Estimates, from a fitted model

# ML-estimated formation enthalpy [eV/atom]; ML-estimated volume per atom [Å³/atom]
Np3Te5, -1.22 30
EuPu2ScGe2O11, -3.07 13.5
PuTl, -0.40 26
Np2P3, -1.20 20
AmCdI16, -0.44 45
Al3Th5, -0.36 28
NiPuSe3, -1.12 21
Ce2U, -0.03 28
Pb3Pu5, -0.55 28
PtTh2, -0.87 27
SrPuO3 (strontium plutonate), -3.45 15.5
Th0.1Fe5Y2.9O12, -2.60 11.9
EuSiTe5Th, -1.11 33
Ca2Cl8K2O18U, -0.97 16.7
NiO4U, -2.61 12.1
K4NpO5 (I4/m, #87), -2.39 17.8
BaSm4PuTi4O17, -3.58 12.6
Cd2S4Th, -1.37 24
La2.85Th0.15Fe5F12, -3.08 14.0
ThZr, -0.09 28
PuH2 (plutonium dihydride), -0.61 12.6
O4ThTi, -3.74 13.2
Am2Cl9Sm, -2.48 25
CCe2Mn4Si4Th, -0.62 17.1
Tb3Th4, -0.05 33
Am2V3Te10 (C2/c), -0.71 27
BaH12O10U (C2/c, #15), -1.55 10.1
U0.69Hf0.23Se, -1.50 23
Ba2O6SnTh (Fm-3m, #225), -3.16 15.9
Al3Am, -0.41 20